Estimated by a model fitted to DFT

We ran ML-r²SCAN+rVV10 on Cu6Sn5 (100) grown on fcc Co (100) and found that its interfacial work of separation is 2.97 J/m^2.
When R-3m LiPb(11-20) on Pbcn Rh2O3(001) is calculated with ML-r²SCAN+rVV10 (remark: this method failed a lab check: work of separation), the interfacial work of separation is 2.44 J/m^2.
We ran ML-r²SCAN+rVV10 on Sc2Te3 (001) grown on Y2Si2O7 (010) and found that its interfacial work of separation is 0.88 J/m^2.
We ran ML-r²SCAN+rVV10 on AlB2 (10-12) grown on Sn (100) and found that its interfacial work of separation is 1.25 J/m^2.
We ran ML-r²SCAN+rVV10 on Ta (111) grown on YCuS2 (001) (remark: this method failed a lab check: work of separation) and found that its interfacial work of separation is 1.91 J/m^2.
When RuAl (100) grown on tetragonal MoO2 (100) is calculated with ML-r²SCAN+rVV10, the interfacial work of separation is 2.69 J/m^2.
When Nb (110) grown on HfS3 (001) is calculated with ML-r²SCAN+rVV10 (remark: this method failed a lab check: work of separation), the interfacial work of separation is 3.08 J/m^2.
When P-3m1 CaMg2As2(0001) on I4/m CsAgO(110) is calculated with ML-r²SCAN+rVV10, the interfacial work of separation is 0.85 J/m^2.
We ran ML-r²SCAN+rVV10 on Bi (0001) grown on VIr3 (100) and found that its interfacial work of separation is 1.99 J/m^2.
We ran ML-r²SCAN+rVV10 on Au (100) grown on PdSe (001) (remark: this method failed a lab check: work of separation) and found that its interfacial work of separation is 1.72 J/m^2.
We ran ML-r²SCAN+rVV10 on the interface between Co (0001) and NaCl (001) (remark: this method failed a lab check: a work of adhesion's change between two substrates) and found that its interfacial work of separation is 0.49 J/m^2.
We ran ML-r²SCAN+rVV10 on PtTe (0001) grown on Sr2Sn (101) (remark: this method failed a lab check: work of separation) and found that its interfacial work of separation is 1.32 J/m^2.
We ran ML-r²SCAN+rVV10 on LaPd3 (111) grown on trigonal La2O3 (0001) (remark: this method failed a lab check: work of separation) and found that its interfacial work of separation is 1.07 J/m^2.
We ran ML-r²SCAN+rVV10 on I-42m Cu2HgGeS4(001) on P42/mnm GeO2(100) and found that its interfacial work of separation is 0.33 J/m^2.
We ran ML-r²SCAN+rVV10 on Cr3Si (110) grown on CuAu (110) and found that its interfacial work of separation is 3.76 J/m^2.
We ran ML-r²SCAN+rVV10 on PrOI (001) grown on Mg2Sn (111) and found that its interfacial work of separation is 0.27 J/m^2.
We ran ML-r²SCAN+rVV10 on R-3m PtCoO2(0001) on I222 Ag2BaSnS4(100) (remark: this method failed a lab check: work of separation) and found that its interfacial work of separation is 2.75 J/m^2.
When Ru (0001) grown on Hf3Al3C5 (0001) is calculated with ML-r²SCAN+rVV10, the interfacial work of separation is 4.02 J/m^2.
When Nb3Te (110) grown on ScPt (110) is calculated with ML-r²SCAN+rVV10, the interfacial work of separation is 3.26 J/m^2.
We ran ML-r²SCAN+rVV10 on SnO2 (100) grown on HfSe3 (001) and found that its interfacial work of separation is 0.28 J/m^2.
We ran ML-r²SCAN+rVV10 on Sn (110) grown on TaSb2 (001) and found that its interfacial work of separation is 2.1 J/m^2.
We ran ML-r²SCAN+rVV10 on Fm-3m MgO(100) on P4/nmm PrOCl(001) and found that its interfacial work of separation is 0.32 J/m^2.
We ran ML-r²SCAN+rVV10 on Ti2AlC (0001) grown on Mo (100) and found that its interfacial work of separation is 4.4 J/m^2.
When WB (112) grown on BiOI (001) is calculated with ML-r²SCAN+rVV10 (remark: this method failed a lab check: work of separation), the interfacial work of separation is 0.54 J/m^2.
When Pd3S (110) grown on AuI (001) is calculated with ML-r²SCAN+rVV10 (remark: this method failed a lab check: work of separation), the interfacial work of separation is 0.73 J/m^2.
We ran ML-r²SCAN+rVV10 on TaS3 (10-1) grown on Sr3BiN (100) (remark: this method failed a lab check: work of separation) and found that its interfacial work of separation is 0.98 J/m^2.
When VN (100) grown on PdHg (101) is calculated with ML-r²SCAN+rVV10, the interfacial work of separation is 1.49 J/m^2.
When the interface between Co (0001) and Hf-ended SrHfO3 (101) is calculated with ML-r²SCAN+rVV10 (remark: this method failed a lab check: a work of adhesion's change between two substrates), the interfacial work of separation is 1.67 J/m^2.
We ran ML-r²SCAN+rVV10 on Pnma IrGe(011) on Fm-3m CsH(100) (remark: this method failed a lab check: work of separation) and found that its interfacial work of separation is 1.06 J/m^2.
When I41md NbP(001) on Fm-3m HoS(100) is calculated with ML-r²SCAN+rVV10, the interfacial work of separation is 2.23 J/m^2.
When TaB2 (10-11) grown on CdAs2 (110) is calculated with ML-r²SCAN+rVV10 (remark: this method failed a lab check: work of separation), the interfacial work of separation is 1.14 J/m^2.
We ran ML-r²SCAN+rVV10 on NaH (100) grown on WO3 (001) and found that its interfacial work of separation is 0.5 J/m^2.